# Properties predicted by machine learning for known or invented materials

When the (001) face of Sn2Ag4Fe2GeS9 (P-42m) is calculated with ML-r2SCAN+rVV10, the tensile surface stress τ averaged over in-plane directions is 0.03 N/m.
We ran ML-r2SCAN on the (112) face of Si5SnP (P4/mmm) and found that its tensile surface stress τ averaged over in-plane directions is 0.99 N/m.
We ran ML-r2SCAN on the (110) face of Pd24Ag2Cu6Ga3Eu (I-4) and found that its tensile surface stress τ averaged over in-plane directions is 1.54 N/m.
We ran ML-r2SCAN on the (100) face of Pd2Y5 (C2/c) and found that its tensile surface stress τ averaged over in-plane directions is 0.75 N/m.